Learned estimates of DFT results for real and hypothetical materials.

| crystal | theory | remark | separation work [J m⁻²] |
|---|---|---|---|
| Hf(0001) on CeO2(111) (fluorite structure) | ML-r2SCAN+rVV10 | this method failed a lab check | 3.11 |
| lanthanum oxyorthosilicate (100) (X1 oxyorthosilicate type) covered by CuAu(101) | ML-r2SCAN+rVV10 | this method failed a lab check | 0.89 |